ML estimates for materials that may not exist (not simulated directly):

compound & space group & case & functional & remark & result \\
\hline
Nb & Im-3m & dilute Ru solute & ML-r2SCAN meta-GGA & - & dissolution energy from the elemental solute -1.14 eV \\
La2MnAgBi2Se2 & P-4m2 & neutral Mn vacancy, Mn-rich & ML-r2SCAN meta-GGA & - & formation energy E$_{f}$ 0.23 eV \\
amorphous Ge24Sb4Se72 & - & - & ML-r²SCAN with HSE06's shift & a learned potential made the glass; this method failed a lab check & estimated Tauc-plot optical bandgap 1.70 eV \\
B$_{4}$MnNb & #71 & neutral missing B atom, at the B-rich extreme & ML-r2SCAN meta-GGA & - & formation energy E$_{f}$ 0.67 eV \\
4H-SiC channel with an amorphous Ir$_{0.6}$Al$_{0.4}$O$_{1.8}$ dielectric & - & - & ML-r²SCAN with hybrid band edges & a learned potential made the glass; this method failed a lab check & ΔE$_{c}$ (Ir$_{0.6}$Al$_{0.4}$O$_{1.8}$ relative to 4H-SiC) 0.34 eV \\
amorphous Si88Sr12 oxynitride with 66% N & - & - & ML-r²SCAN+rVV10 & a learned potential made the glass & E$_{form}$ -1.71 eV per atom \\
AuBa$_{2}$Se$_{5}$Te & #36 & - & ML-r²SCAN+rVV10 & - & shear modulus 16.0 GPa \\
amorphous Fe$_{0.44}$Si$_{0.36}$H$_{0.2}$ (2.476 g/cm3) & - & - & ML-r2SCAN meta-GGA & a learned potential made the glass & ε(0) 16.3 \\
Fm-3m VN(100) on Pa-3 RuS2(100) & - & - & ML-r²SCAN+rVV10 with HSE06 band edges & this method failed a lab check & φ$_{Bn}$ 0.05 eV \\
Sr3CaGa2Sb2O12 & P-1 & - & ML-r2SCAN meta-GGA & - & average electron effective mass 0.35 mₑ \\
Li6MgH8 & Fm-3m & - & ML-HSE06 hybrid DFT & - & estimated energy band gap 4.63 eV \\
amorphous Hf$_{0.57}$Te$_{0.43}$O$_{x}$ & - & - & ML-r²SCAN with HSE06's shift & a learned potential made the glass; this method failed a lab check & estimated Tauc-plot optical bandgap 3.95 eV \\
Mn$_{2}$Pt (110) surface & #141 & - & ML-r2SCAN meta-GGA & - & work function φ 4.26 eV \\
LaCrAl11 & C2/m & (131) surface & ML-r2SCAN meta-GGA & - & work function φ 4.02 eV \\
FePt$_{8}$ & #139 & - & ML-r2SCAN meta-GGA & - & free-carrier plasma frequency 6.02 eV \\
amorphous SiO$_{2}$ covered by Nb$_{3}$Pt & - & - & ML-r2SCAN meta-GGA & a learned potential made the glass & work of separation W$_{sep}$ without relaxation 1.82 J/m² \\
P-3m1 CaI2(0001) on Pbca HfO2(010) & - & - & ML-r²SCAN+rVV10 & this method failed a lab check & work of interfacial separation 0.29 J/m² \\
β-Al$_{1.25}$In$_{0.5}$Ga$_{0.25}$O$_{3}$/β-In$_{0.25}$Al$_{0.75}$GaO$_{3}$, (001) orientation, at the in-plane lattice constant of β-In$_{0.5}$Ga$_{1.5}$O$_{3}$ & - & - & an ML model of a dielectric-dependent hybrid+SOC & this method failed a lab check & ΔE$_{c}$ (β-Al$_{0.75}$In$_{0.25}$GaO$_{3}$ relative to β-Al$_{1.25}$In$_{0.5}$Ga$_{0.25}$O$_{3}$) -0.09 eV \\
NbPd2Pt & I-4m2 & - & ML-r²SCAN, quasi-harmonic to first order & - & α$_{V}$/3 at 300 K (r2SCAN) 9.1 ×10⁻⁶ K⁻¹ \\
AgNbO$_{3}$/Ca$_{0.5}$Ba$_{0.5}$TiO$_{3}$, (001) orientation, at the in-plane lattice constant of LaAl$_{0.75}$Lu$_{0.25}$O$_{3}$ & - & - & an ML model of a dielectric-dependent hybrid+SOC & this method failed a lab check & ΔE$_{c}$ (Ba$_{0.5}$Ca$_{0.5}$TiO$_{3}$ relative to AgNbO$_{3}$) 0.62 eV \\
FePt(001) on RbNdS$_{2}$(10$\bar{1}$4) & - & - & ML-r²SCAN+rVV10 & this method failed a lab check & work of interfacial separation 1.25 J/m² \\
BaLu$_{2}$O$_{7}$Pr$_{2}$ & #4 & - & ML-HSE06 hybrid DFT & 4f levels left out & estimated energy band gap 5.49 eV \\
CaHf$_{2}$O$_{4}$ & #122 & - & ML-r2SCAN meta-GGA & - & shear modulus 81 GPa \\
SiC$_{3}$H$_{9}$Cl (010) surface & #11 & - & ML-r²SCAN+rVV10 & - & surface energy γ 0.10 J/m² \\